| crystal | symmetry | functional | shear sound velocity [km s⁻¹] |
|---|---|---|---|
| AlLaSr2 | P4mm | ML-r²SCAN | 2.03 |
| AgScSiS4 | I-4 | ML-r²SCAN | 1.96 |
| Co2Mg3S12V4 | R3m | ML-r²SCAN | 3.04 |
| Au2Ni | P21/m | ML-r²SCAN | 1.40 |
| K2O15Sn6Ti | P-1 | ML-r²SCAN | 3.01 |
| Mn4MoNi14Ta6W | I4mm | ML-r²SCAN | 2.87 |
| Al32Ca16Fe8Rh7Ru | C2 | ML-r²SCAN | 3.49 |
| Ra4Rh2ZrO9 | P321 | ML-r²SCAN | 2.34 |
| Ba2MgSn | P2/m | ML-r²SCAN | 1.83 |
| BBeCsO8P2 | P-1 | ML-r²SCAN | 3.02 |
| F3NOSr | P21/c | ML-r²SCAN | 2.38 |
| Y4Ti2Mo3N12 | P1 | ML-r²SCAN+U | 3.94 |
| Cu3Ni | Immm | ML-r²SCAN | 2.63 |
| gadolinium oxychloride (GdOCl) | P21 | ML-r²SCAN | 2.41 |
| Ni5S4 | I-42m | ML-r²SCAN | 2.84 |
| AgAuPdTi | F-43m | ML-r²SCAN | 1.72 |